{"formula": "ordered PdAlSe0.5S1.5", "sg": "C2, monoclinic", "case": "cerium replacing palladium", "xc": "ML-HSE06", "remark": "further charges may be stable", "transition level above valence band (+1/0) [eV]": 1.18}
{"formula": "AlHg2LiO4", "sg": "I-42m, tetragonal", "case": "mercury on the lithium site", "xc": "ML-r2SCAN with HSE06 band edges", "remark": "further charges may be stable", "transition level above valence band (+1/0) [eV]": 1.66}
{"formula": "zinc-blende CaS", "case": "sulfur self-interstitial", "xc": "ML-HSE06", "remark": "further charges may be stable", "transition level above valence band (+1/0) [eV]": 0.56}
{"formula": "Cu2CdGeTe3S", "sg": "Cm", "case": "Ta on Cu's site", "xc": "ML-HSE06", "remark": "further charges may be stable", "transition level above valence band (+1/0) [eV]": 0.60}
{"formula": "Ge2N2O", "sg": "Cmc21, orthorhombic", "case": "nitrogen on the oxygen site", "xc": "ML-r2SCAN", "remark": "further charges may be stable", "transition level above valence band (+1/0) [eV]": 0.36}
{"formula": "In2La2BaO7", "sg": "P42/mnm, tetragonal", "case": "chlorine replacing oxygen", "xc": "ML-HSE06", "remark": "further charges may be stable", "transition level above valence band (+1/0) [eV]": 4.02}
{"formula": "BaZn3TiN4", "sg": "Cm", "case": "N vacancy", "xc": "ML-DD-RSH-CAM", "remark": "further charges may be stable", "transition level above valence band (+1/0) [eV]": 2.40}
{"formula": "Ag5CsTe3", "sg": "P42/mnm, tetragonal", "case": "strontium replacing silver", "xc": "ML-r2SCAN+rVV10 with HSE06 band edges", "remark": "further charges may be stable", "transition level above valence band (+1/0) [eV]": 0.48}